Fe1 Mn6 Nb1 (P4/mmm) by ML-r2SCAN (remark: without LO-TO splitting) => maximum zone-center phonon frequency (no LO-TO splitting) 284 cm-1
Ge1 Hf2 Si3 (C222_1) by ML-r2SCAN => formation enthalpy -0.50 eV per atom
NaZn(OH)3·3H2O (P-1), V_Zn[0] center, zinc chemical potential at its upper limit by ML-r2SCAN+rVV10 => E_f 5.57 eV
copper selenophosphate (I-42m), Mg_Cu center by ML-HSE06 (remark: further charges may be stable) => E(+1/0) - E_VBM 0.93 eV
junction between KNbO3 and SrHfO3, (001) orientation, at the in-plane lattice constant of BaTiO3 by an ML model of a dielectric-dependent hybrid + spin-orbit coupling (remark: this method failed a lab check) => conduction band lineup (SrHfO3 measured from KNbO3) 3.06 eV
CaCdTe2 (Pna21) by ML-r2SCAN+rVV10 => predicted bandgap energy 2.36 eV
a-(GeO2)0.462(SiO2)0.324(Ga2O3)0.156(ZrO2)0.058 by ML-r2SCAN+rVV10 (remark: a learned potential made the glass) => E 60 GPa
Fe1 Ge1 Pd4 Pt1 Si1 (P1) by ML-r2SCAN => shear modulus μ 44.7 GPa
junction between β-Al1.5In0.25Ga0.25O3 and β-(AlxGa1−x)2O3 (x = 0.625), (010) orientation, at the in-plane lattice constant of β-Al0.75Ga1.25O3 by an ML model of a dielectric-dependent hybrid + spin-orbit coupling (remark: this method failed a lab check) => valence band lineup (β-Al1.5In0.25Ga0.25O3 measured from β-Al1.25Ga0.75O3) -0.13 eV
I4/mcm RbN3(100) on P-3m1 HfS2(0001) by ML-r2SCAN+rVV10 with HSE06 band edges => valence band lineup (RbN3 measured from HfS2) 0.60 eV
ZnGa4As4S (R3m), (11-20) surface, from the bulk band edges by ML-HSE06 => valence band maximum below the vacuum level 5.26 eV
Mo2 Ni1 Se6 Te1 (R-3m) by ML-r2SCAN+rVV10 => bulk modulus K 44.2 GPa
Ra2CaB6O12 (R-3c) by ML-r2SCAN => static dielectric constant κ 7.2
Ge1 Mo7 S8 Se8 (Cm) by ML-r2SCAN+D4 => bulk modulus K 46.1 GPa
TaCoS4 homobilayer by ML-r2SCAN+rVV10 (remark: this method failed a lab check) => separation energy per unit area 0.335 J m⁻²
V3Sb(100)/HgTiO3(210) (P4mm) junction by ML-r2SCAN+rVV10 (remark: this method failed a lab check) => work of separation per unit area 3.37 J m⁻²
a-(Al2O3)0.52(Bi2O3)0.37(B2O3)0.11 by ML-r2SCAN+rVV10 (remark: a learned potential made the glass) => E 77 GPa
Ca1 Cu1 P1 (P6_3/mmc), Se_P center by ML-HSE06 (remark: further charges may be stable) => acceptor ionization energy (0/−1) 0.54 eV
a-Hf0.7Si0.3O0.819N0.787 by ML-r2SCAN+rVV10 (remark: a learned potential made the glass) => density (d) 8.10 g/cc
Al1 Bi1 Se3 (Ama2) by ML-DD-r2SCANH with spin-orbit coupling => predicted bandgap energy 2.10 eV
Ba3V2O8(01-12) covered by BaWO4(101) by ML-r2SCAN+rVV10 with HSE06 band edges => valence band lineup (BaWO4 measured from Ba3V2O8) -0.46 eV
amorphous As52Si20La28 by ML-r2SCAN+rVV10 (remark: a learned potential made the glass) => E 52.4 GPa
K2 O6 Te1 Tl3 (C2/m) by ML-r2SCAN => effective mass of electrons 0.77 mₑ
TiNi3 on InAlP2(001) by ML-r2SCAN => interfacial energy γ 0.70 J m⁻²
O18 Sb1 Ti4 V3 (P1) by ML-r2SCAN => r2SCAN-BTE orientationally averaged lattice thermal conductivity at 300 K in the isotopically pure limit 3.16 W/(m K)
C3H9GaF3P (P2_1/m) by ML-HSE06 => predicted bandgap energy 7.22 eV
amorphous Ta50In50 oxide by ML-r2SCAN+rVV10 (remark: a learned potential made the glass) => E 101 GPa
N12 Si1 Ti9 (C2/m) by ML-r2SCAN => bulk modulus K 245 GPa
Co1 V1 Y2 (Pnma) by ML-r2SCAN => bulk modulus K 63 GPa
Dy2 Mg2 O9 Si2 (P1), B_Si center by ML-DD-RSH-CAM (remark: further charges may be stable; 4f levels left out) => acceptor ionization energy (0/−1) 2.82 eV
Cl impurity in W at T = 550 K by ML-r2SCAN => grain boundary segregation free energy -2.81 eV
Ga16 Li1 Pr2 (R3m), (0001)-oriented surface by ML-RPBE => DFT-RPBE CO adsorption energy -0.47 eV